Estimates for ideal, clean interfaces

At the ML-r2SCAN+rVV10 level, gold (100) with a LaGa2 (10-12) overlayer shows a work of separation of 2.66 J/m².
According to ML-r2SCAN+rVV10, P-4m2 InGaSb2(100) [zincblende (110)] on I-42d AgGaSe2(101) has a work of separation of 0.62 J/m².
According to ML-r2SCAN+rVV10, R-3m Bi(01-12) on Fm-3m SrTe(100) (remark: this method failed a lab check: work of separation) has a work of separation of 0.45 J/m².
At the ML-r2SCAN+rVV10 level, ruthenium aluminide (110) on SnO2-terminated barium stannate (001) (remark: this method failed a lab check: a work of adhesion's change between two substrates) shows a work of separation of 2.18 J/m².
According to ML-r2SCAN+rVV10, nickel (110) with a Nb3Se4 (11-20) overlayer has a work of separation of 1.77 J/m².
At the ML-r2SCAN+rVV10 level, zinc antimonate (100) with a molybdenum (110) overlayer (remark: this method failed a lab check: work of separation) shows a work of separation of 3.97 J/m².
At the ML-r2SCAN+rVV10 level, Co2AlSi2 (0001) with an iron monostannide (0001) overlayer shows a work of separation of 3.17 J/m².
At the ML-r2SCAN+rVV10 level, I4/mcm CuAl2(110) on P-3m1 BaMg2P2(0001) (remark: this method failed a lab check: work of separation) shows a work of separation of 1.15 J/m².
At the ML-r2SCAN+rVV10 level, LuMg (100) with a niobium diarsenide (20-1) overlayer shows a work of separation of 3.43 J/m².
According to ML-r2SCAN+rVV10, Ba2Nb5O9 (001) with a titanium monoselenide (10-10) overlayer has a work of separation of 0.82 J/m².
At the ML-r2SCAN+rVV10 level, KLaTe2 (10-14) with a CoPt (001) overlayer (remark: this method failed a lab check: work of separation) shows a work of separation of 1.78 J/m².
At the ML-r2SCAN+rVV10 level, YNi2 (110) with a hafnium (0001) overlayer shows a work of separation of 4.03 J/m².
According to ML-r2SCAN+rVV10, BaNbO3 (110) with a pentamolybdenum trisilicide (100) overlayer has a work of separation of 1.92 J/m².
According to ML-r2SCAN+rVV10, Pm-3m VIr3(100) on Im-3m Fe(110) has a work of separation of 5.75 J/m².
At the ML-r2SCAN+rVV10 level, PdCoO2 (0001) with a LaPt2 (111) overlayer shows a work of separation of 4.82 J/m².
At the ML-r2SCAN+rVV10 level, tantalum oxynitride (100) with a scandium monosulfide (100) overlayer (remark: this method failed a lab check: work of separation) shows a work of separation of 1.61 J/m².